Machine-learning estimates, not calculations

surrogate r²SCAN+rVV10 run on TaC(100) (Fm-3m)/MoP2(021) (Cmc21) interface finished: work of separation = 1.44 J/m²
surrogate r²SCAN+rVV10 run on CaO2(001) (I4/mmm)/GdNbO4(010) (C2/c) interface finished: work of separation = 0.61 J/m²
surrogate r²SCAN+rVV10 run on FePd(101) (P4/mmm)/PdCoO2(01-15) (R-3m) interface finished: work of separation = 2.91 J/m²
surrogate r²SCAN+rVV10 run on ThP(100) (Fm-3m)/NbC(100) (Fm-3m) interface finished: work of separation = 1.4 J/m²
surrogate r²SCAN+rVV10 run on P4/mmm MnPt(001) on Pm-3m TbZn(100) finished: work of separation = 3.15 J/m²
surrogate r²SCAN+rVV10 run on Nb5B6(010) (Cmmm)/HfO2(001) (P42/nmc) interface (remark: this method failed a lab check: work of separation) finished: work of separation = 2.52 J/m²
surrogate r²SCAN+rVV10 run on YSe(100) (Fm-3m)/Hf2Si(001) (I4/mcm) interface finished: work of separation = 1.96 J/m²
surrogate r²SCAN+rVV10 run on ThTe(110) (Pm-3m)/Ti5Se4(100) (I4/m) interface finished: work of separation = 0.9 J/m²
surrogate r²SCAN+rVV10 run on NbC(100) (Fm-3m)/PdGe(111) (Pnma) interface finished: work of separation = 1.73 J/m²
surrogate r²SCAN+rVV10 run on film of Pb(001) on HfO2(100) (polar orthorhombic hafnia structure) (remark: this method failed a lab check: a work of adhesion's change between two substrates) finished: work of separation = 0.45 J/m²
surrogate r²SCAN+rVV10 run on Ir(100) (Fm-3m)/La2O3(0001) (P-3m1) interface (remark: this method failed a lab check: work of separation) finished: work of separation = 1.7 J/m²
surrogate r²SCAN+rVV10 run on P63/mmc C(0001) on F-43m ScNiSb(110) (remark: this method failed a lab check: work of separation) finished: work of separation = 0.39 J/m²
surrogate r²SCAN+rVV10 run on Cs2Se3(010) (Cmc21)/XeF2(101) (I4/mmm) interface finished: work of separation = 0.32 J/m²
surrogate r²SCAN+rVV10 run on P63/mcm Zr5Ge3(10-10) on Fm-3m HoAs(100) finished: work of separation = 2.19 J/m²
surrogate r²SCAN+rVV10 run on Pt(100) (Fm-3m)/Ta3N5(001) (Cmcm) interface (remark: this method failed a lab check: work of separation) finished: work of separation = 2.43 J/m²
surrogate r²SCAN+rVV10 run on film of La(111) on BN(110) (zinc blende structure) (remark: this method failed its lab check) finished: work of separation = 1.77 J/m²
surrogate r²SCAN+rVV10 run on RbTmS2(0001) (R-3m)/Pr2O2Te(101) (I4/mmm) interface finished: work of separation = 0.99 J/m²
surrogate r²SCAN+rVV10 run on Im-3 IrAs3(100) on Pm-3m CsAu(100) finished: work of separation = 1.18 J/m²
surrogate r²SCAN+rVV10 run on P6/mmm NbB2(10-11) on Fm-3m PbSe(110) (remark: this method failed a lab check: work of separation) finished: work of separation = 1.14 J/m²
surrogate r²SCAN+rVV10 run on P4/mmm TiAl(110) on F-43m AlP(100) (remark: this method failed a lab check: work of separation) finished: work of separation = 2.4 J/m²
surrogate r²SCAN+rVV10 run on Ta4N5(001) (I4/m)/AgSbF6(100) (Ia-3) interface (remark: this method failed a lab check: work of separation) finished: work of separation = 2.77 J/m²
surrogate r²SCAN+rVV10 run on Bi2In4S9(001) (P21/m)/Bi2Al4O9(010) (Pbam) interface finished: work of separation = 0.38 J/m²
surrogate r²SCAN+rVV10 run on SrZnO2(001) (Pnma)/BeS(111)B (F-43m) interface finished: work of separation = 1.71 J/m²
surrogate r²SCAN+rVV10 run on TiW(100) (Fd-3m) [bcc (100)]/Pt2Si(100) (I4/mmm) interface finished: work of separation = 4.18 J/m²